Estimated by a model fitted to DFT

| Compound | Case | Functional | Remark | (1−/1+) CTL above the VBM [eV] |
|---|---|---|---|---|
| monoclinic hafnia | substitutional Sc on the Hf site complexed with a Be interstitial (Sc_Hf–Be_i) | ML-DFT-HSE06 | shallow levels aren't counted | 4.66 |